Estimated by a model fitted to DFT

Formula & Functional & Remark & Work of interfacial separation [J m⁻²] \\
\hline
P6$_{3}$/mmc CrSb(0001)/P$\bar{3}$m1 BaMg$_{2}$Sb$_{2}$(0001) interface & ML-predicted r²SCAN+rVV10 & this method failed a lab check: work of separation & 1.18 \\
Pm$\bar{3}$m TbZn(110)/P4/nmm ZrS(001) interface & ML-predicted r²SCAN+rVV10 & - & 1.66 \\
Cmcm Pd$_{3}$S(110)/Cmcm La$_{3}$TaO$_{7}$(001) interface & ML-predicted r²SCAN+rVV10 & this method failed a lab check: work of separation & 1.08 \\
Fm$\bar{3}$m LaTe(100)/Fd$\bar{3}$m ZrW$_{2}$(111) interface & ML-predicted r²SCAN+rVV10 & - & 2.3 \\